These calculated values have been blurred a little, so none is exact.

Note that the approximate HSE06 binding energy (Fermi energy at mid-gap, energy cost of separating the pair) for N on O's site next to N on O's site in Si2N2O (Cmc21) is -0.85 eV.
At the approximate HSE06 level, the binding energy (Li_Al (q = -1) + Zn_Al (q = -1) ⇌ (Li_Al–Zn_Al) (q = -2), energy cost of separating the pair) for Li on Al's site next to Zn on Al's site in wurtzite AlN (P63mc) is about -0.4 eV.
The binding energy (W_Hf (q = -1) + V_Hf (q = -4) ⇌ (W_Hf–V_Hf) (q = -5), energy cost of separating the pair) obtained with approximate HSE06 for hafnium-site tungsten next to a hafnium-site vacancy in ordered Hf0.5Zr0.5O2 (Pc, no. 7, chemically ordered alloy) (remark: W_Hf–v_Hf(-5) may not be converged; W_Hf–v_Hf can rearrange into a lower defect; v_Hf can rearrange into a lower defect; a level of W_Hf–v_Hf may be missing) is about -0.36 eV.
Here the binding energy (Cl_C (q = +3) + vanadium_Si (q = 0) ⇌ (Cl_C–vanadium_Si) (q = +3), energy cost of separating the pair) for carbon-site chlorine next to silicon-site vanadium in 4H-SiC (P63mc, no. 186) is given by approximate r2SCAN as 1.47 eV.
In the case of F on O's site next to Si on Zn's site in wurtzite ZnO (P63mc), the binding energy (Fermi energy at the valence band edge, energy cost of separating the pair) from approximate HSE06 is about -1.3 eV.
System: carbon-site oxygen next to a silicon-site vacancy in 3C-SiC (remark: v_Si can rearrange into a lower defect); functional: approximate HSE06; binding energy (O_C (q = 0) + V_Si (q = -1) ⇌ (O_C–V_Si) (q = -1), energy cost of separating the pair): 3.8 eV.
For aluminum-site gallium next to an aluminum-site vacancy in theta-Al2O3 (C2/m, no. 12) (remark: Ga_Al–v_Al(-3) may not be converged; v_Al(-3) may not be converged), the binding energy (Fermi energy at the conduction band edge, energy cost of separating the pair) at the approximate HSE06 level of theory is about 0.61 eV.
Method: approximate HSE06; property: binding energy (Fermi energy at the valence band edge, energy cost of separating the pair); structure: aluminum-site calcium next to oxygen-site chlorine in α-Al2O3; value: about 0.48 eV.
This section concerns Mg on In's site next to P on In's site in zinc-blende InP (F-43m), whose binding energy (Mg_In (q = -1) + P_In (q = +1) ⇌ (Mg_In–P_In) (q = 0), energy cost of separating the pair) in approximate r2SCAN is about 0.50 eV.
As for Mn on Ga's site next to interstitial F in wurtzite GaN (P63mc) (remark: Mn_Ga–F_i can rearrange into a lower defect; F_i can rearrange into a lower defect), the binding energy (Mn_Ga (q = +1) + F_i (q = +1) ⇌ (Mn_Ga–F_i) (q = +2), energy cost of separating the pair) with approximate HSE06 comes out at about 0.71 eV.
For a system consisting of oxygen-site nitrogen next to hafnium-site yttrium in HfSiO4 (I41/amd, no. 141), the approximate HSE06 binding energy (N_O (q = +1) + Y_Hf (q = -1) ⇌ (N_O–Y_Hf) (q = 0), energy cost of separating the pair) is about 0.1 eV.
As for hafnium-site titanium next to a hafnium-site vacancy in HfO2 (Pca21, no. 29) (remark: Ti_Hf–v_Hf(+2) can rearrange into a lower defect; the host may rearrange around Ti_Hf–v_Hf(+2); Ti_Hf–v_Hf can rearrange into a lower defect; the host may rearrange around Ti_Hf(+2); v_Hf(0) can rearrange into a lower defect; the host may rearrange around v_Hf(0); v_Hf can rearrange into a lower defect), the binding energy (Fermi level at the host's own trapped hole's level, energy cost of separating the pair) with approximate HSE06 comes out at 0.0 eV.
Approximate r2SCAN predicts the binding energy (C_N (q = 0) + Y_Al (q = 0) ⇌ (C_N–Y_Al) (q = 0), energy cost of separating the pair) for nitrogen-site carbon next to aluminum-site yttrium in AlN to be 0.76 eV.
With the approximate PBE0 functional, the binding energy (Ga_Mg (q = -1) + Ti_Mg (q = 0) ⇌ (Ga_Mg–Ti_Mg) (q = -1), energy cost of separating the pair) for magnesium-site gallium next to magnesium-site titanium in MgO works out to -0.21 eV.
The binding energy (Ca_La (q = 0) + Sr_La (q = 0) ⇌ (Ca_La–Sr_La) (q = 0), energy cost of separating the pair) obtained with approximate PBE0 for lanthanum-site calcium next to lanthanum-site strontium in rhombohedral perovskite LaAlO3 is about 0.05 eV.
The approximate HSE06 prediction for the binding energy (Fermi energy at mid-gap, energy cost of separating the pair) of scandium-site aluminum next to a scandium-site vacancy in cubic Sc2O3 is -0.07 eV.
